Predictions of a model fitted to DFT for possibly hypothetical materials.

| crystal | symmetry | functional | predicted excess of the optical onset over the energy gap [eV] |
|---|---|---|---|
| triclinic C11H20Cl2O4 | P-1, no. 2 | ML-r²SCAN+rVV10 shifted to the HSE06 gap | 0.125 |